At the ML-r2SCAN meta-GGA level, the O_S–S_O double antisite in AcOS [Cmce] (charge: 0) shows an energy cost of swapping two nearby atoms of 3.46 eV.
According to ML-r2SCAN meta-GGA, an amorphous SiO2/HfO2 stack with an oxide layer whose cations are 50% dysprosium and 50% ytterbium at a combined areal density of 3.6×10¹⁴ cm⁻² (remark: a learned potential made the glass; this method failed a lab check; the HfO2 is largely crystalline) has a V_t shift of -0.339 V.
At the ML-r²SCAN+U level, Cr(PO3)F [P-1] (at 300 K) shows an isotopically pure lattice thermal conductivity of 4.7 W/(m K).
At the ML-r2SCAN meta-GGA level, MgZr3ScNbRh4 [P-62m] shows a G-modulus of 43.4 GPa.
At the ML-r²SCAN with HSE06's shift level, amorphous BZrAlSiOxNy (B:Zr:Al:Si = 65:18:9:8, O:N = 62:38) (remark: a learned potential made the glass; this method failed a lab check) shows an estimated optical band gap E_g from the Tauc plot of 4.08 eV.
At the ML-r²SCAN+rVV10 level, Na2Cr2S7 [P1] shows an estimated VBM–CBM gap of 0.75 eV.
At the ML-r2SCAN meta-GGA level, a (100) slab of Cd2Br3Cl3 [C2] shows a surface energy γ of 0.12 J/m^2.
At the ML-r²SCAN+rVV10 level, CsLa2Ag3Te5 [Cmcm] shows an electron effective mass of 0.66 m_e.
At the ML-r2SCAN meta-GGA level, the (011) surface of K2RbAlP2 [Ibam] shows a surface energy γ of 0.37 J/m^2.
At the ML-r²SCAN with HSE06's shift level, amorphous As57Ga7Te32Zn4 (remark: a learned potential made the glass; this method failed a lab check) shows an estimated optical band gap E_g from the Tauc plot of 0.72 eV.
According to ML-r²SCAN+rVV10, RbNaNpBr6 [P-31c] has a hole effective mass m_p* of 22.6 m_e.
According to ML-r2SCAN meta-GGA, Mn2Ga7Co5Ni [P-6m2] has a formation energy of -0.19 eV atom⁻¹.